{"formula": "Ni-Zr glass (16 at.% Zr, balance Ni)", "xc": "ML-r2SCAN", "remark": "a learned potential made the glass", "mass per unit volume [g cm⁻³]": 8.66}
{"formula": "Ta-Co-B glass (32 at.% Co and 6 at.% B, balance Ta)", "xc": "ML-r2SCAN", "remark": "a learned potential made the glass", "mass per unit volume [g cm⁻³]": 14.69}
{"formula": "SiBAlON glass (25.4 at.% Si, 9 at.% B, 3 at.% Al, 50.1 at.% O and 12.5 at.% N)", "xc": "ML-r2SCAN+rVV10", "remark": "a learned potential made the glass", "mass per unit volume [g cm⁻³]": 2.30}
{"formula": "Te-Si-Sn glass (43 at.% Si and 13 at.% Sn, balance Te)", "xc": "ML-r2SCAN+rVV10", "remark": "a learned potential made the glass", "mass per unit volume [g cm⁻³]": 4.52}
{"formula": "silicon strontium aluminum oxide glass (Si0.78Sr0.13Al0.09O1.825)", "xc": "ML-r2SCAN+rVV10", "remark": "a learned potential made the glass", "mass per unit volume [g cm⁻³]": 2.62}
{"formula": "amorphous Ti53Si28La19 oxide", "xc": "ML-r2SCAN+rVV10", "remark": "a learned potential made the glass", "mass per unit volume [g cm⁻³]": 4.03}
{"formula": "amorphous Ti70Cu30 oxide", "xc": "ML-r2SCAN+rVV10", "remark": "a learned potential made the glass", "mass per unit volume [g cm⁻³]": 4.37}
{"formula": "aluminum hafnium barium oxide glass (Al0.56Hf0.41Ba0.03O1.69)", "xc": "ML-r2SCAN+rVV10", "remark": "a learned potential made the glass", "mass per unit volume [g cm⁻³]": 6.28}
{"formula": "Se-Sb-Ge glass (46 at.% Sb and 3 at.% Ge, balance Se)", "xc": "ML-r2SCAN+rVV10", "remark": "a learned potential made the glass", "mass per unit volume [g cm⁻³]": 5.33}
{"formula": "ZTO glass (Zn:Sn = 54:46)", "xc": "ML-r2SCAN+rVV10", "remark": "a learned potential made the glass", "mass per unit volume [g cm⁻³]": 6.22}
{"formula": "SiBaON glass (37.9 at.% Si, 4.2 at.% Ba, 13.9 at.% O and 44 at.% N)", "xc": "ML-r2SCAN+rVV10", "remark": "a learned potential made the glass", "mass per unit volume [g cm⁻³]": 3.27}
{"formula": "Mo-Ti-Y glass (26 at.% Ti and 14 at.% Y, balance Mo)", "xc": "ML-r2SCAN", "remark": "a learned potential made the glass", "mass per unit volume [g cm⁻³]": 7.52}
{"formula": "hafnium tungsten oxide glass (Hf0.96W0.04O2.04)", "xc": "ML-r2SCAN+rVV10", "remark": "a learned potential made the glass", "mass per unit volume [g cm⁻³]": 9.35}
{"formula": "amorphous Hf50La23Ti14Sb13 oxide", "xc": "ML-r2SCAN+rVV10", "remark": "a learned potential made the glass", "mass per unit volume [g cm⁻³]": 7.42}
{"formula": "silicon hafnium aluminum oxide glass (Si0.37Hf0.36Al0.27O1.865)", "xc": "ML-r2SCAN+rVV10", "remark": "a learned potential made the glass", "mass per unit volume [g cm⁻³]": 5.11}
{"formula": "aluminum silicon barium oxide glass (Al0.41Si0.31Ba0.28O1.515)", "xc": "ML-r2SCAN+rVV10", "remark": "a learned potential made the glass", "mass per unit volume [g cm⁻³]": 3.60}